{"formula": "monoclinic InSbS", "sg": "Pm", "case": "v_S⁰, S-rich", "xc": "ML-r²SCAN+rVV10", "defect formation energy [eV]": 2.4}
{"formula": "rhombohedral AgMg16La2", "sg": "R3m", "case": "v_Ag⁰, Ag-rich", "xc": "ML-r²SCAN", "defect formation energy [eV]": 1.2}
{"formula": "monoclinic PdKI3", "sg": "P21/c", "case": "v_I⁰, I-rich", "xc": "ML-r²SCAN+rVV10", "defect formation energy [eV]": 1.5}
{"formula": "cubic BiAuCa", "sg": "F-43m", "case": "v_Bi⁰, Bi-rich", "xc": "ML-r²SCAN+rVV10", "defect formation energy [eV]": 2.9}
{"formula": "tetragonal In3NaP2Se2", "sg": "P-4m2", "case": "v_Se⁰, Se-rich", "xc": "ML-r²SCAN+rVV10", "defect formation energy [eV]": 2.7}
{"formula": "hexagonal Nb4SmS8", "sg": "P63/mmc", "case": "v_S⁰, S-rich", "xc": "ML-r²SCAN+rVV10", "defect formation energy [eV]": 3.8}
{"formula": "trigonal ErAgP2S6", "sg": "P-31c", "case": "v_P⁰, P-rich", "xc": "ML-r²SCAN+rVV10", "defect formation energy [eV]": 3.1}
{"formula": "rhombohedral AgInO2 (silver indium oxide)", "sg": "R-3m", "case": "v_O⁰, O-rich", "xc": "ML-HSE06", "defect formation energy [eV]": 3.4}